Estimated by a model fitted to DFT

formula	theory	remark	interfacial work of separation [J m-2]
Fm-3m ThN(100) on Fm-3m ZrB12(100)	surrogate r2SCAN+rVV10	-	3.63
Co(0001)/SiC(110) (zinc blende structure)	surrogate r2SCAN+rVV10	this method failed its lab check	3.52
Fm-3m Pt(111) on F-43m AlAs(111)A	surrogate r2SCAN+rVV10	this method failed a lab check: work of separation	2.41
Fm-3m Pt(110) on Pm-3n Nb3Sn(100)	surrogate r2SCAN+rVV10	-	5.96
V(110)/SmRh(111) interface	surrogate r2SCAN+rVV10	-	3.87
MgAu(110)/Ca₄P₂O(001) interface	surrogate r2SCAN+rVV10	this method failed a lab check: work of separation	0.95
R-3m PdCoO2(01-12) on P-3m1 SrMg2As2(10-11)	surrogate r2SCAN+rVV10	this method failed a lab check: work of separation	1.08
CuAu(101) on BaWO4(001) (scheelite structure)	surrogate r2SCAN+rVV10	this method failed a lab check: a work of adhesion's change between two substrates	0.61
CuAl₂(110)/Sr₃Sn₂O₇(100) interface	surrogate r2SCAN+rVV10	this method failed a lab check: work of separation	1.52
ThGe(100)/GaS(0001) interface	surrogate r2SCAN+rVV10	this method failed a lab check: work of separation	0.46
MgAu(110)/TiO₂(112) [I4₁/amd] interface	surrogate r2SCAN+rVV10	this method failed a lab check: work of separation	0.94
Ir₃Si₄(100)/AlInP₂(001) [zincblende (100)] interface	surrogate r2SCAN+rVV10	this method failed a lab check: work of separation	2
ScGe₂(001)/CaZn₂P₂(101̄1) interface	surrogate r2SCAN+rVV10	this method failed a lab check: work of separation	1.33
I4/mmm Gd2BiO2(103) on Immm K2PtS2(011)	surrogate r2SCAN+rVV10	this method failed a lab check: work of separation	0.66
ZrH₂(101)/Ga₃PO₇(112̄0) interface	surrogate r2SCAN+rVV10	this method failed a lab check: work of separation	2.52
CoGa₃(100)/TiRu(100) interface	surrogate r2SCAN+rVV10	-	4.38